Estimates, from a fitted model

# ML-estimated lattice constant a [Å]; ML-estimated volume per atom V₀ [Å³]; ML-estimated formation enthalpy [eV/at.]; ML-estimated thermal expansion coefficient α [ppm/°C]
Lu₀.₇Nd₀.₃VO₄ [No. 141]: 7.25, 13.4, -3.14, 4.4
Fe0.25Mn0.25Mg0.0375Cd0.2125Ga0.17PSe3 [R-3]: 8.55, 24, -0.42, 12.4
Sr₄RuO₆ [No. 167]: 9.82, 14.6, -2.66, 12.0
Na₁.₄₄Mn₄.₇₆Se₃.₂₄O₁₆ [No. 87]: 9.19, 13.1, -1.53, 15.2
Pd₁.₂₈Rh₁.₇₂ [No. 225]: 4.617, 14.2, 0.01, 9.7
Li8N2O [I41md]: 4.952, 9.7, -0.85, 22.1
Mg₂Ni₃Si₂ [No. 160]: 8.16, 13.6, -0.47, 12.9
LiZnGaF₆ [No. 227]: 5.903, 10.9, -2.94, 16.0